Surrogate-model predictions

crystal & method & remark & work of separation [J/m²] \\
\hline
W(110) (Im$\bar{3}$m)/Na$_3$As(0001) (P6$_3$/mmc) junction & surrogate r2SCAN+rVV10 & this method failed a lab check: work of separation & 1.1 \\
Ta$_2$C(0001) (P$\bar{3}$m1)/RbO(011) (Immm) junction & surrogate r2SCAN+rVV10 & this method failed a lab check: work of separation & 0.47 \\
CuAu(101)/B-terminated MoB$_2$(0001) interface & surrogate r2SCAN+rVV10 & this method has passed no lab check, and failed one on pairs that react & 2.59 \\
Mg$_2$SiO$_4$(100) (Pnma)/HfO$_2$(001) (P4$_2$/nmc) junction & surrogate r2SCAN+rVV10 & - & 1.2 \\
TaGe$_2$(10$\bar{1}$0) (P6$_2$22)/Ca$_3$SnO(110) (Pm$\bar{3}$m) junction & surrogate r2SCAN+rVV10 & this method failed a lab check: work of separation & 2.1 \\
ScPt$_3$(110) (Pm$\bar{3}$m)/Li$_2$Te(110) (Fm$\bar{3}$m) junction & surrogate r2SCAN+rVV10 & this method failed a lab check: work of separation & 1.76 \\
Sn(100) on CaTiO3(100) (orthorhombic perovskite structure) & surrogate r2SCAN+rVV10 & this method failed a lab check: a work of adhesion's change between two substrates & 0.57 \\
Ir$_4$Si$_5$(100) (P2$_1$/m)/CaPtO$_3$(010) (Cmcm) junction & surrogate r2SCAN+rVV10 & this method failed a lab check: work of separation & 1.42 \\